# Predictions of a model fitted to DFT for real and hypothetical materials (not first-principles results)

tetragonal TaO2(100)/rhombohedral Al2O3(11-23) interface, coincidence cell 2 by ML-r2SCAN+rVV10 with HSE06 band edges (remark: this method failed a lab check) → Φ_Bn 4.24 eV
Pt2Ge in P-62m, (11-21) surface by an ML model of the study of adsorption in HSE06 (starting from r2SCAN+rVV10's structures) → adsorption energy E_ads of O at the HSE06 level 1.36 eV
PrCu2Pd2 in C2/c, (021) surface by ML-r²SCAN → surface formation energy 1.30 J/m2
rhombohedral CdCl2(0001)/cubic NaCl(100) stack, coincidence cell 2 by ML-r2SCAN+rVV10 (remark: this method failed a lab check) → work of separation (WoS) 0.18 J/m2